CrRh6Zn [P4/mmm] by ML-r2SCAN meta-GGA → product of electrical resistivity ρ and carrier mean free path λ 8.6 ×10⁻¹⁶ Ω m²
SrPdZn2 [Cmcm] by ML-r2SCAN meta-GGA → product of electrical resistivity ρ and carrier mean free path λ 15.1 ×10⁻¹⁶ Ω m²
La2Y3SnMoRh [P-3m1] by ML-r2SCAN meta-GGA → product of electrical resistivity ρ and carrier mean free path λ 29.1 ×10⁻¹⁶ Ω m²
Zr3TaTi9Fe25Sn3 [P-421m] by ML-r2SCAN meta-GGA → product of electrical resistivity ρ and carrier mean free path λ 23.9 ×10⁻¹⁶ Ω m²